- La2O3 (Ia-3), diffusion of interstitial lanthanum, ion charge: 3, path: the easiest: ML-r2SCAN on a learned potential's paths migration barrier 1.14 eV
- amorphous Si12As16Sb17Se35S20: ML-r2SCAN+D3 (remark: a learned potential made the glass) formation energy -0.25 eV/atom
- Zr7Y3C4 (R-3m): ML-r2SCAN phonon-limited resistivity at 300 K 76 μΩ cm
- Ca3Al6Si2O16 (C2): ML-PBEsol formation energy -3.09 eV/atom
- Ag2BeGeSe4 (I-4), neutral Se vacancy, Se-rich: ML-r2SCAN formation energy 1.91 eV
- Sr2TaVGa2O10 (C2/m), at 300 K: ML-r2SCAN isotopically pure lattice thermal conductivity 2.31 W/(m K)
- Pb0.5Sr0.5ZrO3–KTaO3 heterointerface grown on SrTiO3(001): an ML model of a dielectric-dependent hybrid + SOC (remark: this method failed a lab check) electron barrier from the first layer into the second -1.42 eV
- GaCoF6 (P-1): ML-r2SCAN+U, with HSE06's ε∞ static dielectric constant 7.2